Machine-learned estimates follow: all values approximate what the named method would give, and none is a calculation or measurement. Some random noise has been added.

Estimated work of separation after relaxation for Cu(111) on HfO2(111) (baddeleyite structure) with Cl at a dose of 4.1e14 cm^-2 trapped beneath the film (remark: not checked against measurements) (ML-r2SCAN): 0.3 J/m2.
For reference, the ML-HSE06 neutral-state binding energy for SrTiO3 with the O vacancy sitting right next to Br at a site normally held by O is 0.1 eV.
What does ML-r2SCAN give for the energy of segregation (dopant at the optimal interface site minus dopant in the semiconductor) of the WGe2/Si(110) interface with Ni at an interstitial site (remark: an idealized interface)? -1.2 eV.
The ML-HSE06 result for the neutral binding energy (referenced to the two isolated neutral defects, positive if pairing is favoured) of Zn occupying one Ga site and interstitial Cr in adjacent positions in the wurtzite GaN lattice is 3.72 eV.
For Sn(100) bonded to ZnAl2O4(001) (spinel structure) with Zr at a dose of 8.5e14 cm^-2 in between (remark: not checked against measurements), the work of separation expected from ML-r2SCAN is about 1.71 J/m².
Note that the ML-r2SCAN+rVV10 work of adhesion (energy per area to part the interface into relaxed surfaces, leaving the impurity where the energy is lower) for FeB-type TiB(210) coated with TiN(001), with 0.61 ML of H at the boundary (remark: this method has passed no lab check, and failed one on pairs that react) is about 0.34 J/m2.
Q: What is the ML-HSE06 neutral binding energy (referenced to the two isolated neutral defects, positive if pairing is favoured) for a single Nb interstitial immediately neighbouring a single S interstitial in LaAlO3? A: about 5.0 eV.
In the case of a defect pair in ZrSiO4 with an interstitial Zr atom next to a single Ag interstitial, the pair stabilization energy (energy saved by combining two neutral defects into a neutral complex) from ML-HSE06 is 0.3 eV.
Our ML-r2SCAN estimate of the minimum segregation energy (interface minus semiconductor interior, at the most favourable site) for the amorphous Zr0.9Y0.1O1.95/Si(001) heterointerface hosting the Zn-on-Si substitution (remark: an idealized interface; a learned potential made the glass) is -0.4 eV.
Checked the ML-HSE06 association energy (energy released on pairing, with all species neutral) for interstitial Al with Au on the Ga sublattice as its nearest neighbour in crystalline InGaZnO4, with Ga and Zn ordered in rows and got 4.0 eV.
Question: For the Hf_i defect at an interface site in the RhSn2/Si(001) stack (remark: an idealized interface), what is the energy of segregation (dopant at the optimal interface site minus dopant in the semiconductor) in ML-r2SCAN? Answer: -3.0 eV.
ML-r2SCAN bulk-to-interface transfer energy (dopant energy at the best interface site minus that in the semiconductor) for one Mg atom in place of a host Si atom placed at the YGa6-on-SiGe(001) interface (remark: an idealized interface): about -1.2 eV.
The defect-defect binding energy for one Sb atom in place of a host O atom and an extra Pt atom between lattice sites in adjacent positions in the bixbyite Sc2O3 lattice (remark: all defects neutral), according to ML-HSE06, is 4.6 eV.
Modelling a pair of adjacent defects in SiGe (F-43m) comprising an extra S atom between lattice sites and N at an interstitial site with ML-HSE06, one finds that the complex binding energy (sum of the two neutral formation energies minus that of the neutral pair) is about 1.3 eV.
